Within ML-r²SCAN+rVV10 with HSE06 band edges, CaF2 (110)/K3OI (100) is found to have a valence-band edge of CaF2 above that of K3OI of -4.82 eV.
YPO4 (110)/GaP (110) was studied in ML-r²SCAN+rVV10 with HSE06 band edges, where its valence-band edge of YPO4 above that of GaP equals -3.74 eV.
Within ML-r²SCAN+rVV10 with HSE06 band edges, ZnO (10-10)/FeP2 (010) is found to have a valence-band edge of ZnO above that of FeP2 of -1.41 eV.
Within ML-r²SCAN+rVV10 with HSE06 band edges, rhombohedral CuAlO2 (01-12)/Ba3SiO5 (001), coincidence cell 2 is found to have a valence-band edge of CuAlO2 above that of Ba3SiO5 of -0.28 eV.
GeSe (100)/AlAs (111)A, coincidence cell 3 was studied in ML-r²SCAN+rVV10 with HSE06 band edges, where its valence-band edge of GeSe above that of AlAs equals 0.12 eV.
Within ML-r²SCAN+rVV10 with HSE06 band edges, R-3m NaTmS2(0001) on I-42m Cu2HgSiTe4(001) (remark: 4f levels left out) is found to have a valence-band edge of NaTmS2 above that of Cu2HgSiTe4 of -0.75 eV.
Within ML-r²SCAN+rVV10 with HSE06 band edges, CsPbCl3 (110)/MgGeP2 (100) is found to have a valence-band edge of CsPbCl3 above that of MgGeP2 of -0.07 eV.
Within ML-r²SCAN+rVV10 with HSE06 band edges, BaAu2P4 (001)/CaSe (100) is found to have a valence-band edge of BaAu2P4 above that of CaSe of 0.84 eV.
Within ML-r²SCAN+rVV10 with HSE06 band edges, Pb2ZrTiO6 (110) [perovskite (100)]/hexagonal BN (0001), coincidence cell 2 is found to have a valence-band edge of Pb2ZrTiO6 above that of BN of 1.04 eV.
R-3m CdCN2(01-12) on I41/amd TiO2(112), fit 3 was studied in ML-r²SCAN+rVV10 with HSE06 band edges, where its valence-band edge of CdCN2 above that of TiO2 equals 1.81 eV.
AlN (11-20)/BaS3 (101) was studied in ML-r²SCAN+rVV10 with HSE06 band edges, where its valence-band edge of AlN above that of BaS3 equals -1.06 eV.
Within ML-r²SCAN+rVV10 with HSE06 band edges, F-43m AlP(100) on Fd-3m MgAl2O4(111) is found to have a valence-band edge of AlP above that of MgAl2O4 of 3.20 eV.
MgGeAs2 (001)/PtAs2 (100) was studied in ML-r²SCAN+rVV10 with HSE06 band edges, where its valence-band edge of MgGeAs2 above that of PtAs2 equals -0.20 eV.
Within ML-r²SCAN+rVV10 with HSE06 band edges, C2/c Nb2O5(111) on R-3c AlF3(01-12) is found to have a valence-band edge of Nb2O5 above that of AlF3 of 3.19 eV.
Within ML-r²SCAN+rVV10 with HSE06 band edges, Tm2O2S (01-11)/BiGaO3 (010) (remark: 4f levels left out) is found to have a valence-band edge of Tm2O2S above that of BiGaO3 of -0.06 eV.
Within ML-r²SCAN+rVV10 with HSE06 band edges, ScAlO3 (100)/Si (100) is found to have a valence-band edge of ScAlO3 above that of Si of -4.18 eV.
Within ML-r²SCAN+rVV10 with HSE06 band edges, GdTaO4 (001)/CeO2 (110) (remark: 4f levels left out) is found to have a valence-band edge of GdTaO4 above that of CeO2 of -0.37 eV.
P21/m PbTi3O7(100) on Fm-3m K2S(111) was studied in ML-r²SCAN+rVV10 with HSE06 band edges, where its valence-band edge of PbTi3O7 above that of K2S equals -0.86 eV.
Within ML-r²SCAN+rVV10 with HSE06 band edges, P-4m2 AlGaAs2(100) [zincblende (110)] on P63/mmc WS2(0001), fit 2 is found to have a valence-band edge of AlGaAs2 above that of WS2 of 0.02 eV.
Within ML-r²SCAN+rVV10 with HSE06 band edges, Fm-3m SrS(100) on I4/mmm Ca4P2O(001) is found to have a valence-band edge of SrS above that of Ca4P2O of -1.47 eV.
Within ML-r²SCAN+rVV10 with HSE06 band edges, Ba2ZnSb2 (010)/ScAl3N4 (010) [wurtzite (11-20)] is found to have a valence-band edge of Ba2ZnSb2 above that of ScAl3N4 of 2.56 eV.
Na2Se (111)/CaMg2Bi2 (10-11) was studied in ML-r²SCAN+rVV10 with HSE06 band edges, where its valence-band edge of Na2Se above that of CaMg2Bi2 equals -2.72 eV.
AlSb (110)/InGaN2 (010) [wurtzite (10-10)] was studied in ML-r²SCAN+rVV10 with HSE06 band edges, where its valence-band edge of AlSb above that of InGaN2 equals 1.20 eV.
P-3m1 Nd2O3(0001) on R-3m YOF(01-12) was studied in ML-r²SCAN+rVV10 with HSE06 band edges (remark: 4f levels left out), where its valence-band edge of Nd2O3 above that of YOF equals 0.77 eV.